Rough figures, taken from calculations and perturbed at random.

Modelling a vanadium-on-Si substitution paired with a B-on-Si substitution in 4H-SiC with approximate HSE06, one finds that the binding energy (positive if they attract) (between neutral defects) is about 0.77 eV.
Property: binding energy (positive if they attract) (between neutral defects); system: the W(Hf)-Ga(Hf) complex in monoclinic ordered Hf0.5Zr0.5O2 (Pc, ordered alloy structure) (remark: a level of Ga_Hf–W_Hf may be missing); approximate HSE06 value: 2.8 eV.
In the approximate HSE06 description of the V(C)-N(C) complex in 3C-SiC (F-43m), the binding energy (positive if they attract) (between neutral defects) is 0.44 eV.
The binding energy (positive if they attract) (between neutral defects) for the Ga(Si)-As(Si) complex in zinc-blende Si0.5Ge0.5 (F-43m, ordered alloy structure) (remark: As_Si–Ga_Si(0) can rearrange into a lower defect), according to approximate HSE06, is 1.9 eV.
Within the approximate HSE06 approximation, the binding energy (positive if they attract) (between neutral defects) for the Ge(Si)-B(Si) complex in 4H-SiC takes the value about 0.1 eV.
The value we adopt for the approximate HSE06 binding energy (positive if they attract) (between neutral defects) of the V(B)-C(As) complex in cubic BAs is about 1.30 eV.
Approximate HSE06 | the V(As)-Te(As) complex in cubic GaAs (remark: the host may rearrange around Te_As–v_As(0); Te_As–v_As can rearrange into a lower defect; v_As can rearrange into a lower defect) | binding energy (positive if they attract) (between neutral defects) | 1.6 eV
What does approximate HSE06 give for the binding energy (positive if they attract) (between neutral defects) of the Sc(Hf)-Sc(Hf) complex in monoclinic ordered Hf0.5Zr0.5O2 (Pc, ordered alloy structure)? 0.12 eV.
This section concerns Sn on Ga's site next to interstitial F in wurtzite GaN (P63mc) (remark: F_i can rearrange into a lower defect), whose binding energy (positive if they attract) (between neutral defects) in approximate HSE06 is about 3.19 eV.
This section concerns the V(Si)-C(Si) complex in zinc-blende Si0.5Ge0.5 (ordered alloy structure) (remark: C_Si–v_Si(0) can rearrange into a lower defect; C_Si–v_Si can rearrange into a lower defect; C_Si(0) can rearrange into a lower defect), whose binding energy (positive if they attract) (between neutral defects) in approximate HSE06 is about 0.65 eV.
